Rough figures, taken from calculations and perturbed at random

## monoclinic HfO2 [P21/c], nearest-neighbour configuration of substitutional W on the Hf site and S substituting for O
approximate HSE06 results
remark: a level of S_O–W_Hf may be missing
+1/0 level relative to the VBM: 3.13 eV

## Hf0.5Zr0.5O2 in hafnia's polar orthorhombic form, with Hf and Zr in alternate (001) planes, C substituting for O and H at an interstitial site on neighbouring sites
approximate HSE06 results
remark: the host may rearrange around C_O–H_i(+7); C_O–H_i(+7) may not be converged
(+7/+5) level measured from the valence band maximum: 1.77 eV